Surrogate-model predictions

Task: estimate the surrogate r²SCAN+rVV10 result for P42/ncm AuI(001) on Fm-3m BaSe(100).
Answer: interfacial work of separation 0.3 J m⁻²

Task: estimate the surrogate r²SCAN+rVV10 result for oP10-CrB4 (001)/bcc Ta (111).
Answer: interfacial work of separation 5 J m⁻²

Q: What does surrogate r²SCAN+rVV10 give for rhombohedral Sb (0001)/rhombohedral BaSnF6 (11-20) (remark: this method failed a lab check: work of separation)?
A: The interfacial work of separation is 0.3 J m⁻².

Task: estimate the surrogate r²SCAN+rVV10 result for I4/mmm Sr4P2O(001) on Pnma Rb2ZnCl4(001).
Answer: interfacial work of separation 0.4 J m⁻²

Q: What does surrogate r²SCAN+rVV10 give for P6222 NbGe2(0001) on Fd-3m PrPt2(111)?
A: The interfacial work of separation is 3.1 J m⁻².

Q: What does surrogate r²SCAN+rVV10 give for P3121 Se(10-10) on Fm-3m K2S(111)?
A: The interfacial work of separation is 0.3 J m⁻².

Q: What does surrogate r²SCAN+rVV10 give for tetragonal V3B2 (100)/rhombohedral InF3 (01-12) (remark: this method failed a lab check: work of separation)?
A: The interfacial work of separation is 2.4 J m⁻².

Q: What does surrogate r²SCAN+rVV10 give for Pbam Ru5Si3(100) on Pm-3m KZnF3(100) (remark: this method failed a lab check: work of separation)?
A: The interfacial work of separation is 1 J m⁻².

Q: What does surrogate r²SCAN+rVV10 give for Cu3Au (111) deposited on Mo-terminated MoB2 (0001) (remark: this method has passed no lab check, and failed one on pairs that react)?
A: The interfacial work of separation is 3.8 J m⁻².

Q: What does surrogate r²SCAN+rVV10 give for orthorhombic Si2N2O (010)/cubic InSb (100)?
A: The interfacial work of separation is 1.2 J m⁻².

Q: What does surrogate r²SCAN+rVV10 give for hexagonal WC (11-20)/rhombohedral Ni3C (01-12)?
A: The interfacial work of separation is 4.6 J m⁻².

Q: What does surrogate r²SCAN+rVV10 give for bcc W (100)/cubic Cu3Au (111)?
A: The interfacial work of separation is 3.9 J m⁻².